Q: What does ML-r2SCAN give for K2GeO6H6 (space group #148) (remark: without LO-TO splitting)?
A: The top zone-centre optical mode is 3597 1/cm.

Task: estimate the ML-r²SCAN+rVV10 result for Ag3TaS4 (space group P-43m).
Answer: shear elastic modulus 11 GPa

Task: estimate the ML-r2SCAN result for Ga2Cr (space group #123).
Answer: bulk modulus K 83 GPa

Q: What does ML-r²SCAN with HSE06 band edges give for Pt at the Sr position in Ga2La2SrO7 (space group #139) (in the growth that favours it most) (remark: further charges may be stable)?
A: The defect formation energy at mid-gap is 2.8 eV.